Surrogate-model predictions

Crystal & Symmetry & Case & Functional & Result \\
\hline
In2O3 & Ia-3 & Nb_In-V_In pair, q = -2, bixbyite & ML-estimated r2SCAN & migration barrier 2.83 eV \\
SnO2 & - & mobile interstitial C carrying total charge 0, rutile & ML-predicted HSE06 & hopping barrier for long-range diffusion 1.83 eV \\
Y2O3 & Ia-3 & interstitial Ge diffusion, bixbyite, charge -2 & surrogate r2SCAN & activation energy for migration 1.34 eV \\
InGaAs2 & - & Ru atom at an interstitial site with charge +1, ordered zinc-blende & ML-estimated HSE06 & rate-limiting migration barrier 0.6 eV \\
fluorite CaF2 & - & S atom at an interstitial site with charge +2 & surrogate r2SCAN & migration barrier 1.24 eV \\
LiTaO3 & R3c & interstitial tungsten diffusion, rhombohedral, charge +2 & estimated r2SCAN & activation energy for migration 2.29 eV \\
GaSb & F-43m & +2 state of Mn substituting Ga and migrating via a Ga vacancy, zinc-blende & surrogate r2SCAN & rate-limiting migration barrier 1.51 eV \\
C & - & interstitial Zn in charge state +2, diamond-cubic & ML-estimated HSE06 & activation energy for migration 1.21 eV \\